Estimated by a model fitted to DFT

GaSb in F-43m, substitutional Ti on the Ga sublattice diffusing with a Ga vacancy in charge state -1, zinc-blende / estimated HSE06 / migration enthalpy: 1.77 eV
zinc-blende AlAs in F-43m, Ba_Al-Ta_Al pair / estimated HSE06 / neutral binding energy: 1.13 eV
β-Ga2O3, Mo atom occupying a Ga site paired with Mo replacing a Ga atom / ML-predicted HSE06 (remark: shallow levels aren't counted) / transition level below conduction band (+3/+2): 2.47 eV
monoclinic ZrO2 in P21/c, Ag on Zr's site next to Ti on Zr's site / surrogate HSE06 (remark: shallow levels aren't counted) / transition level above valence band (-2/-3): 1.93 eV